{"formula": "SiSeF₈", "sg": "P3", "xc": "ML-r2SCAN+rVV10", "effective mass of electrons [m_0]": 3.9}